ML-r²SCAN predicts that In and Ni on each other's sites in CaNiIn (space group P-62m) (charge: 0) has an energy to exchange two nearby atoms of 1.00 eV.
ML-r²SCAN gives the Ba–In antisite pair in BaIn₄Se₇ (space group Pmn2₁) (charge: 0) an energy to exchange two nearby atoms of 1.93 eV.
ML-r²SCAN predicts that Ti and V on each other's sites in TiVS2 (space group P-3m1) (charge: 0) has an energy to exchange two nearby atoms of 0.64 eV.
ML-r²SCAN gives the Al–Y antisite pair in YAl₃Sn₃ (space group P6₃/mmc) (charge: 0) an energy to exchange two nearby atoms of 1.56 eV.
ML-r2SCAN+rVV10 predicts that Hg and Br on each other's sites in Cs3RbHg2Br4F4 (space group I4/mmm) (charge: 0) has an energy to exchange two nearby atoms of 2.09 eV.
ML-r2SCAN+U gives the Pd–F antisite pair in Ni₁₀Pd₅Cl₁₂F₁₈ (space group P-31m) (charge: 0) an energy to exchange two nearby atoms of 2.95 eV.
ML-r²SCAN predicts that the Pt–Zn antisite pair in ZnPtF₆ (space group R-3) (charge: 0) has an energy to exchange two nearby atoms of 2.65 eV.
ML-r²SCAN predicts that the In–Hf antisite pair in Hf₂Zn₂In (space group Cmmm) (charge: 0) has an energy to exchange two nearby atoms of 1.81 eV.